Ge3Se4(10-11) [R-3m] was studied in ML-RPBE, where its carbon adsorption energy calculated with the RPBE functional equals 4.07 eV.
the Sb2Te3 (0001) (R-3m)/RbI (110) (Fm-3m) heterojunction was studied in ML-r²SCAN+rVV10 with HSE06 band edges, where its ΔE_v (Sb2Te3 relative to RbI) equals 1.46 eV.
A Te interstitial in Mg2CdTe3 [Cc] (in the growth that favours it most) was studied in ML-r²SCAN+rVV10 with HSE06 band edges (remark: further charges may be stable), where its defect formation energy at mid-gap equals 1.83 eV.
Within ML-r2SCAN meta-GGA, Ag6V2S5(AsS4)2 [C2/c] is found to have a CBM effective mass of 4.7 m₀.